{"compound": "C14H16Cl2PtS2", "space_group": "P-1", "method": "ML-r2SCAN with spin–orbit coupling", "valence-band spin splitting [meV]": 0.00}
{"compound": "LuU8Al3Pd2Rh6", "space_group": "R-3m", "method": "ML-r²SCAN", "characteristic Debye temperature Θ [K]": 236}